Estimated by a model fitted to DFT

orthorhombic Cu3Sn(001) on top of fcc Co(111) was studied in estimated r2SCAN+rVV10, where its work of separation equals 3.03 J/m².
orthorhombic NiGe(001) on top of cubic Rb2PtCl6(100) was studied in estimated r2SCAN+rVV10 (remark: this method failed a lab check: work of separation), where its work of separation equals 0.32 J/m².
Within estimated r2SCAN+rVV10, Mo2C(110) (ζ-Fe2N structure) covered by Ca(001) (remark: this method has passed no lab check, and failed one on pairs that react) is found to have a work of separation of 2.46 J/m².
trigonal Ta2C(10-10) on top of orthorhombic Ba2ZnBi2(010) was studied in estimated r2SCAN+rVV10 (remark: this method failed a lab check: work of separation), where its work of separation equals 1.53 J/m².